Estimates, from a fitted model

# ML-estimated bandgap [eV]; ML-estimated Debye temperature [K]; ML-estimated thermal conductivity [W/(cm K)]
Pb₁.₆Ba₀.₄Ti₄O₉F₂ (C2/m, monoclinic): 3.04 413 0.016
Tb₄Zr(SO)₄ (C2/m, monoclinic): 2.05 346 0.019
LiSb₃: 0.56 197 0.11
Ta₂BiAsO₉: 3.49 350 0.019
ZnGe(PrO₃)₂: 4.49 441 0.032
Li₂PtI₆: 1.20 131 0.010
Rb₃PbBr₅: 3.62 119 0.0043
La₀.₆₆Bi₁.₃₄S₃: 1.09 230 0.0070
Cd₀.₈Ga₀.₁₀₅In₁.₉₉₅Ag₀.₁Te₄: 1.07 164 0.010
Lu2Ge2Te3O16: 3.76 408 0.032
Rb2TmLi3Te4: 2.40 172 0.009
GdAgHgTe₃ (Cmcm, orthorhombic): 1.01 147 0.0055
BaSr₂P₂O₈: 7.18 423 0.022
Cs₆Sn₃Pb₂Se₁₁: 1.69 121 0.0034
Zr₁.₇₄₈₄Ti₀.₁₁₁₆AgS₄: 1.52 243 0.014
K₂La₂V₂S₉: 1.66 224 0.011